HfSr4N4 in P-1, No. 2, temperature: 300 K
functional: ML-r2SCAN meta-GGA
isotopically pure lattice thermal conductivity: 3.04 W/(m K)